Machine-learning estimates

With ML-r²SCAN, we obtain for SrSc3Ti2Pt18 (I4/mmm) a plasma frequency of 3.54 eV.
With ML-r²SCAN, we obtain for Co3ZnGa2 (P4/mmm) a plasma frequency of 3.67 eV.
With ML-r²SCAN, we obtain for Ni3IrAu4 (R3m) a plasma energy in r2SCAN of 4.69 eV.
Calculations on Sc16Zn8Ga8Fe2Ni (P4/mmm) with ML-r²SCAN yield a plasma frequency of 2.55 eV.
Calculations on Y5Zn4In (P4/mmm) with ML-r²SCAN yield a plasma frequency of 3.48 eV.
With ML-r²SCAN, we obtain for SrFe4ZnSb (R-3) a plasma frequency of 2.52 eV.
Calculations on CaAl2As (Cm) with ML-r2SCAN+rVV10 yield a plasma frequency of 2.87 eV.
With ML-r²SCAN, we obtain for U2V5Zn4Pt14Rh (Fmmm) a plasma frequency of 2.17 eV.